| compound | method | remark | effective work function of the metal on the dielectric [eV] |
|---|---|---|---|
| interface between GaLa and amorphous HfO2, with 4.5 interfacial O atoms per nm² | ML-DFT-r2SCAN | a learned potential made the glass; this method failed a lab check | 3.41 |
| Bi3Lu on amorphous HfO2 with 7 O/nm² between them | ML-DFT-r2SCAN | a learned potential made the glass; this method failed a lab check | 4.44 |
| interface between crystalline Ta3Mo and amorphous ZrO2 | ML-DFT-r2SCAN | a learned potential made the glass; this method failed a lab check | 3.72 |
| interface between largely disordered LaY and amorphous ZrO2 | ML-DFT-r2SCAN | a learned potential made the glass; this method failed a lab check | 3.53 |
| interface between Hf3Sr and amorphous Al2O3 | ML-DFT-r2SCAN | a learned potential made the glass; this method failed a lab check | 3.24 |
| interface between crystalline CdN and amorphous Al2O3, with 2 interfacial O atoms per nm² | ML-DFT-r2SCAN | a learned potential made the glass; this method failed a lab check | 4.57 |
| interface between Rh3Mg and amorphous ZrO2 | ML-DFT-r2SCAN | a learned potential made the glass; this method failed a lab check | 4.20 |
| Ir3La on amorphous ZrO2 | ML-DFT-r2SCAN | a learned potential made the glass; this method failed a lab check | 3.85 |
| interface between AlOs and amorphous Al2O3 | ML-DFT-r2SCAN | a learned potential made the glass; this method failed a lab check | 3.93 |
| interface between AlSc and amorphous HfO2 | ML-DFT-r2SCAN | a learned potential made the glass; this method failed a lab check | 3.39 |
| Zr3In on amorphous HfO2 | ML-DFT-r2SCAN | a learned potential made the glass; this method failed a lab check | 3.52 |
| interface between crystalline TiN and amorphous HfO2 | ML-DFT-r2SCAN | a learned potential made the glass; this method failed a lab check | 3.67 |
| interface between crystalline CuPt and amorphous ZrO2 | ML-DFT-r2SCAN | a learned potential made the glass; this method failed a lab check | 4.92 |
| interface between crystalline Mo3ScN4 and amorphous ZrO2 | ML-DFT-r2SCAN | a learned potential made the glass; this method failed a lab check | 3.72 |
| interface between Tl3Mo and amorphous HfO2 | ML-DFT-r2SCAN | a learned potential made the glass; this method failed a lab check | 3.86 |
| Be on amorphous SiO2 | ML-DFT-r2SCAN | a learned potential made the glass; this method failed a lab check | 3.82 |
| interface between AuHf and amorphous HfSiO4 | ML-DFT-r2SCAN | a learned potential made the glass; this method failed a lab check | 3.99 |
| interface between HfBe and amorphous Al2O3, with 7 interfacial O atoms per nm² | ML-DFT-r2SCAN | a learned potential made the glass; this method failed a lab check | 3.59 |
| interface between Bi3Co and amorphous Al2O3, with 4.5 interfacial O atoms per nm² | ML-DFT-r2SCAN | a learned potential made the glass; this method failed a lab check | 4.89 |
| interface between crystalline MoTi and amorphous HfSiO4 | ML-DFT-r2SCAN | a learned potential made the glass; this method failed a lab check | 4.10 |
| interface between ZrSi3 and amorphous HfSiO4 | ML-DFT-r2SCAN | a learned potential made the glass; this method failed a lab check | 4.17 |
| interface between crystalline Sr3Pd and amorphous ZrO2 | ML-DFT-r2SCAN | a learned potential made the glass; this method failed a lab check | 3.49 |
| interface between crystalline Ti3MoC4 and amorphous SiO2 | ML-DFT-r2SCAN | a learned potential made the glass; this method failed a lab check | 4.13 |
| largely disordered TiZn on amorphous ZrO2 with 4.5 O/nm² between them | ML-DFT-r2SCAN | a learned potential made the glass; this method failed a lab check | 3.75 |
| interface between Co3Os and amorphous Al2O3 | ML-DFT-r2SCAN | a learned potential made the glass; this method failed a lab check | 4.46 |
| interface between Y3Mo and amorphous HfO2 | ML-DFT-r2SCAN | a learned potential made the glass; this method failed a lab check | 3.28 |
| TaTc on amorphous SiO2 | ML-DFT-r2SCAN | a learned potential made the glass; this method failed a lab check | 4.06 |
| interface between crystalline Hf3V and amorphous Al2O3 | ML-DFT-r2SCAN | a learned potential made the glass; this method failed a lab check | 3.58 |
| interface between crystalline Pt3W and amorphous Al2O3, with 2 interfacial O atoms per nm² | ML-DFT-r2SCAN | a learned potential made the glass; this method failed a lab check | 5.30 |
| CdTc on amorphous HfO2 with 2 O/nm² between them | ML-DFT-r2SCAN | a learned potential made the glass; this method failed a lab check | 4.30 |
| LuNb on amorphous Al2O3 | ML-DFT-r2SCAN | a learned potential made the glass; this method failed a lab check | 3.41 |
| crystalline Mo3TaC4 on amorphous ZrO2 | ML-DFT-r2SCAN | a learned potential made the glass; this method failed a lab check | 4.14 |